Values estimated by a neural network (not first-principles results)

Crystal, Functional, Remark, Formation energy [eV/atom]
amorphous silicon titanium oxynitride (Si0.7Ti0.3O1.714N0.19), ML-r²SCAN, a learned potential made the glass, -2.73
amorphous gallium lanthanum oxynitride (Ga0.93La0.07O0.913N0.391), ML-r²SCAN, a learned potential made the glass, -1.85
amorphous Si23Ga14Te63, ML-r²SCAN+D3, a learned potential made the glass, -0.08
amorphous Ga12As7Te50Se31, ML-r²SCAN+D3, a learned potential made the glass, -0.09
amorphous germanium titanium scandium oxynitride (Ge0.64Ti0.19Sc0.17O1.369N0.364), ML-r²SCAN, a learned potential made the glass, -2.14
amorphous Si0.64Sc0.36O1.82, ML-r²SCAN, a learned potential made the glass, -3.15
amorphous Si0.43Sc0.28Al0.23Ta0.06O1.78, ML-r²SCAN, a learned potential made the glass, -3.16
amorphous S0.53As0.17Ge0.15Se0.15, ML-r²SCAN+D3, a learned potential made the glass, -0.13
amorphous Sb70Al26Mg4 oxide, ML-r²SCAN, a learned potential made the glass, -2.13
amorphous S0.86As0.14, ML-r²SCAN+D3, a learned potential made the glass, 0.02
amorphous Se0.34Ge0.31Sb0.19Si0.16, ML-r²SCAN+D3, a learned potential made the glass, -0.05
amorphous Si0.54Al0.41Mg0.05O1.75, ML-r²SCAN, a learned potential made the glass, -2.98
amorphous As57La43 oxide, ML-r²SCAN, a learned potential made the glass, -2.67
amorphous Ge0.49Te0.2Se0.16As0.15, ML-r²SCAN+D3, a learned potential made the glass, 0.03
amorphous Si0.83Sc0.17O1.92, ML-r²SCAN, a learned potential made the glass, -3.02
amorphous silicon phosphorus strontium oxynitride (Si0.79P0.12Sr0.09O1.026N0.629), ML-r²SCAN, a learned potential made the glass, -2.13
amorphous silicon lanthanum oxynitride (Si0.56La0.44O0.89N0.593), ML-r²SCAN, a learned potential made the glass, -2.52
amorphous Se92Mg8 oxide, ML-r²SCAN, a learned potential made the glass, -1.51
amorphous Si0.67Sc0.24Ta0.09O1.93, ML-r²SCAN, a learned potential made the glass, -3.07
amorphous strontium silicon oxynitride (Sr0.64Si0.36O1.26N0.066), ML-r²SCAN, a learned potential made the glass, -3.08
amorphous Se0.57Ga0.35As0.08, ML-r²SCAN+D3, a learned potential made the glass, -0.51
amorphous silicon scandium oxynitride (Si0.85Sc0.15O1.4N0.35), ML-r²SCAN, a learned potential made the glass, -2.57
amorphous Mg52Se37Ta11 oxynitride with 39% N, ML-r²SCAN, a learned potential made the glass, -1.83
amorphous silicon scandium oxynitride (Si0.69Sc0.31O1.556N0.192), ML-r²SCAN, a learned potential made the glass, -2.89
amorphous silicon aluminum oxynitride (Si0.7Al0.3O0.944N0.604), ML-r²SCAN, a learned potential made the glass, -2.15
amorphous Ge0.83Ta0.17, ML-r²SCAN+D3, a learned potential made the glass, -0.46
98SiO₂·2La₂O₃ glass, ML-r²SCAN, a learned potential made the glass, -2.95
amorphous Si58La42 oxide, ML-r²SCAN, a learned potential made the glass, -3.29
amorphous Si0.45Al0.33Y0.22O1.72, ML-r²SCAN, a learned potential made the glass, -3.18
amorphous As74Y26 oxynitride with 35% N, ML-r²SCAN, a learned potential made the glass, -1.76
"amorphous Ge-Sb-Se (30 at.% Sb and 30 at.% Se, balance Ge)", ML-r²SCAN+D3, a learned potential made the glass, -0.02
amorphous Sb0.4Te0.36S0.24, ML-r²SCAN+D3, a learned potential made the glass, -0.10